Estimated by a model fitted to DFT

| formula | theory | work of separation [J/m2] |
|---|---|---|
| ZnO(10-10) on MgCN2(01-12) | ML-predicted r2SCAN+rVV10 | 1.5 |